Machine-learning estimates, not calculations

When rhenium diffusing interstitially in ZnO (q=+4) is calculated with ML-predicted DFT-r2SCAN, the migration barrier is 1.41 eV.
We ran estimated DFT-HSE06 on the strontium–boron complex (SrGa–BGa) in GaAs and found that its association energy for neutral pair from neutral constituents (positive = bound) is 0.48 eV.